Calculated results with some random noise added

Calculations on the nearest-neighbour configuration of C substituting for Al and one C atom in place of a host Al atom in α-Al2O3 with approximate HSE06 yield a (+3/+2) level measured from the valence band maximum of 0.1 eV. Calculations on an extra, interstitial Cu atom beside Al replacing a Hf atom in baddeleyite-type HfO2 with approximate HSE06 yield a +2/+1 level relative to the VBM of 0.92 eV. With approximate HSE06, we obtain for Zr substituting for Al next to Mg occupying one Al site in w-AlN a location of ε(0/-1) above the valence band edge of 5.08 eV.